Crystal, Functional, Remark, Threshold shift [V]
stack with a mixed oxide of phosphorus (50%) and magnesium (50%) between amorphous SiO2 and amorphous HfO2 at a coverage of 10.9×10¹⁴ cations/cm², ML-r²SCAN, a learned potential made the glass; this method failed a lab check; the HfO2 is largely crystalline, -0.331
amorphous SiO2–HfO2 dielectric stack incorporating a layer of Sm–Ra–O with cation fractions of 50% Sm and 50% Ra, ML-r²SCAN, a learned potential made the glass; this method failed a lab check; the HfO2 is largely crystalline, -0.837